Calculated results with some random noise added

- 4H-SiC, Si-on-C substitution next to a single Ga atom replacing Si: approximate HSE06 (remark: Ga_Si–Si_C(+5) can rearrange into a lower defect; Ga_Si–Si_C(+5) may not be converged; Ga_Si–Si_C can rearrange into a lower defect) complex binding energy with E_F at the valence band's top 1.59 eV